Learned estimates of DFT results for possibly hypothetical materials (not first-principles results)

Task: estimate the ML-r²SCAN+rVV10 result for K₂TiI₄Cl₂ (C2/m, no. 12).
Answer: electron effective mass mn* (density of states) 4.2 m₀

Task: estimate the ML-DFT-r2SCAN result for Y3GaAlSi2 (Imm2).
Answer: R(650 nm) 45.3 %